Neural-network predictions for real and hypothetical materials

ML-HSE06 + spin-orbit coupling run on In0.3125Al0.25Ga0.4375As/InAs heterostructure on GaAs(001) (remark: this method failed a lab check) finished: band offset VBM(In0.3125Al0.25Ga0.4375As) − VBM(InAs) = -0.35 eV
ML-HSE06 + spin-orbit coupling run on In0.4375Al0.5625As0.5P0.5/InGaP (In fraction 0.8125) heterostructure on AlP(001) (remark: this method failed a lab check) finished: band offset VBM(In0.4375Al0.5625As0.5P0.5) − VBM(In0.8125Ga0.1875P) = -0.08 eV
ML-HSE06 + spin-orbit coupling run on In0.1875Al0.625Ga0.1875As/Al0.125Ga0.875As0.9375Sb0.0625 heterostructure on InP(001) (remark: this method failed a lab check) finished: band offset VBM(In0.1875Al0.625Ga0.1875As) − VBM(Al0.125Ga0.875As0.9375Sb0.0625) = -0.40 eV
ML-HSE06 + spin-orbit coupling run on In0.625Al0.375As0.6875Sb0.3125/AlSb heterostructure on GaSb(110) (remark: this method failed a lab check) finished: band offset VBM(In0.625Al0.375As0.6875Sb0.3125) − VBM(AlSb) = -0.12 eV
ML-HSE06 + spin-orbit coupling run on GaAs0.3125Sb0.6875/AlAs0.5Sb0.5 on GaAs0.8125Sb0.1875(001) (remark: this method failed a lab check) finished: band offset VBM(GaAs0.3125Sb0.6875) − VBM(AlAs0.5Sb0.5) = 0.68 eV
ML-HSE06 + spin-orbit coupling run on Al0.9375Ga0.0625As0.25P0.75/In0.125Al0.875P0.9375Sb0.0625 heterostructure on Al0.5Ga0.5P(001) (remark: this method failed a lab check) finished: band offset VBM(Al0.9375Ga0.0625As0.25P0.75) − VBM(In0.125Al0.875P0.9375Sb0.0625) = -0.24 eV
ML-HSE06 + spin-orbit coupling run on ZnCdS (Zn fraction 0.5)/ZnS heterostructure on GaAs(110) (remark: this method failed a lab check) finished: band offset VBM(Zn0.5Cd0.5S) − VBM(ZnS) = -0.14 eV
ML-HSE06 + spin-orbit coupling run on Zn0.1875Cd0.8125S0.625Se0.375/SiGe (Ge fraction 0.75) heterostructure on Zn0.3125Cd0.6875Se(110) (remark: this method failed a lab check) finished: band offset VBM(Zn0.1875Cd0.8125S0.625Se0.375) − VBM(Si0.25Ge0.75) = -1.63 eV